Machine-learning estimates for real and hypothetical materials (not calculations).

ML-r2SCAN gives Zn9Ge15B3Ir13 (R3) a largest local moment of 0.17 μ_B.
ML-r²SCAN and HSE06 predicts that Gd5Y3O12 (I212121, No. 24) has a C33 of 219 GPa.
ML-r2SCAN gives Nb2RuAu (P4/mmm, No. 123) a spectral reflectance R(λ) at 550 nm of 63 %.
ML-r2SCAN gives Sr4SnTe5 (R-3m) an average ħω_LO of 15 meV.
ML-r2SCAN predicts that Dy6Ho3Al7O24 (Cmc21) (at 300 K) has a c-axis lattice thermal conductivity of 4 W m-1 K-1.
ML-r2SCAN gives BaAlGeH (P63, No. 173) a C11 of 109 GPa.
ML-r2SCAN predicts that Ti4RuOs3 (R-3m) has an elastic modulus (E) of 341 GPa.
ML-r2SCAN predicts that AlZrNbO6 (P42nm, No. 102) has an estimated dE_g/d ln V of -1.5 eV.
ML-HSE06 gives Li2CdSnSe4 (Pmn21) an estimated minimum vertical band gap in the presence of SOC of 2.2 eV.
ML-r2SCAN predicts that Ta6MnAg2 (P-62m, No. 189) has an elastic modulus (E) of 159 GPa.
ML-r²SCAN+rVV10 shifted to the HSE06 gap predicts that Cs3La2AcO6 (C2/m, No. 12) has a photon energy at which the direct absorption coefficient reaches 10 μm⁻¹ of 5.0 eV.
ML-r2SCAN gives Y3Mg2ZnPt2Rh4 (Cm, No. 8) a constant-volume specific heat capacity at 298 K of 0.24 J g⁻¹ K⁻¹.
ML-r²SCAN shifted to the HSE06 gap predicts that Ni3Np4O12 (C2/c) has a photon energy at which the direct absorption coefficient reaches 1 μm⁻¹ of 2.6 eV.
ML-r²SCAN with HSE06 band edges gives C on P's site in ZnInPSe (R3m) (in the growth that favours it most) (remark: further charges may be stable) a formation energy (charge -1, Fermi level at VBM) of 3.0 eV.
ML-r2SCAN gives Hf9Mn6Nb5Si12C4 (R-3m) a Re ε_r at 633 nm wavelength of 6.
ML-r2SCAN predicts that CaScPdIn (P4mm, No. 99) has an imaginary dielectric function ε_2 (interband only) at 1.5 eV of 14.